Surrogate-model predictions

formula  method  remark  work of separation W_sep [J/m²]
YGe3 (001) (Cmcm)/KErS2 (0001) (R-3m)  ML-r2SCAN+rVV10  this method failed a lab check: work of separation  0.3
Fm-3m Li2S(110) on P4/nmm LaCuOSe(100)  ML-r2SCAN+rVV10  -  0.6
Ti3AlN (100) (Pm-3m)/Ba3V2O8 (0001) (R-3m)  ML-r2SCAN+rVV10  this method failed a lab check: work of separation  0.8
ErMg (110) (Pm-3m)/TaIr3 (100) (Pm-3m)  ML-r2SCAN+rVV10  -  4.5